Machine-learning estimates, not calculations

F-43m BAs(110) on Fm-3m Cs2PtCl6(110) / estimated r2SCAN+rVV10 / work of separation 0.34 J/m²
MnAl(001) [P4/mmm]/V3Si(111) [Pm-3n] junction / estimated r2SCAN+rVV10 / work of separation 4.35 J/m²
TaNi3(010) [Pmmn]/PdGe(101) [Pnma] junction / estimated r2SCAN+rVV10 / work of separation 3.76 J/m²
TiSi2(001) [Fddd]/CsF(110) [Fm-3m] junction / estimated r2SCAN+rVV10 (remark: this method failed a lab check: work of separation) / work of separation 0.95 J/m²
CoSn2(100) [I4/mcm]/TiH2(112) [I4/mmm] junction / estimated r2SCAN+rVV10 / work of separation 1.55 J/m²
LaCu2(10-11) [P6/mmm]/Cu6Sn5(001) [C2/c] junction / estimated r2SCAN+rVV10 / work of separation 2.25 J/m²
Cmcm NiB(010) on F-43m ScPtSb(110) / estimated r2SCAN+rVV10 (remark: this method failed a lab check: work of separation) / work of separation 2.11 J/m²
SnF3(111) [Fm-3m]/BaBiO3(001) [C2/m] junction / estimated r2SCAN+rVV10 / work of separation 1.37 J/m²
Cu2MgSiSe4(010) [Pmn21]/Cu3PSe4(010) [Pmn21] junction / estimated r2SCAN+rVV10 / work of separation 0.69 J/m²
TiSi2(010) [Fddd]/SiS2(110) [Ibam] junction / estimated r2SCAN+rVV10 (remark: this method failed a lab check: work of separation) / work of separation 0.5 J/m²
Ni5Ge3(110) [C2]/Pd2Si(10-10) [P-62m] junction / estimated r2SCAN+rVV10 / work of separation 3.31 J/m²
I4/mmm MoSi2(001) on R-3m Bi2Te2Se(0001) / estimated r2SCAN+rVV10 (remark: this method failed a lab check: work of separation) / work of separation 0.53 J/m²
ZrB12(100) [Fm-3m]/HfRu(100) [Pm-3m] junction / estimated r2SCAN+rVV10 / work of separation 4.88 J/m²
SrSn(010) [Cmcm]/HoTl(100) [Pm-3m] junction / estimated r2SCAN+rVV10 / work of separation 1.32 J/m²
Ni2Ge(100) [Pnma]/NdCd(110) [Pm-3m] junction / estimated r2SCAN+rVV10 / work of separation 2.79 J/m²
CuAu(101) [P4/mmm]/BiVO4(010) [Pbcn] junction / estimated r2SCAN+rVV10 (remark: this method failed a lab check: work of separation) / work of separation 0.78 J/m²
MnPt(110) [P4/mmm]/RbCaF3(110) [Pm-3m] junction / estimated r2SCAN+rVV10 (remark: this method failed a lab check: work of separation) / work of separation 0.85 J/m²
Cu3Au(111) on NaTaO3(010) (orthorhombic perovskite structure) / estimated r2SCAN+rVV10 (remark: this method failed a lab check: a work of adhesion's change between two substrates) / work of separation 0.61 J/m²
Li(100) [Im-3m]/KErS2(10-14) [R-3m] junction / estimated r2SCAN+rVV10 (remark: this method failed a lab check: work of separation) / work of separation 0.92 J/m²
Ge2ON2(110) [Cmc21]/B6O(01-12) [R-3m] junction / estimated r2SCAN+rVV10 / work of separation 3.52 J/m²
Ga(010)/LiCl(110) / estimated r2SCAN+rVV10 (remark: this method failed a lab check: a work of adhesion's change between two substrates) / work of separation 0.29 J/m²
I4/mcm Ta2Si(211) on P63/mcm Ti5Si3(10-11) / estimated r2SCAN+rVV10 / work of separation 3.99 J/m²
Imm2 Cu2GeTe3(101) on P-3m1 SrMg2Bi2(0001) / estimated r2SCAN+rVV10 (remark: this method failed a lab check: work of separation) / work of separation 0.71 J/m²
Rh(001)/V-terminated VB2(0001) / estimated r2SCAN+rVV10 (remark: this method has passed no lab check, and failed one on pairs that react) / work of separation 6.68 J/m²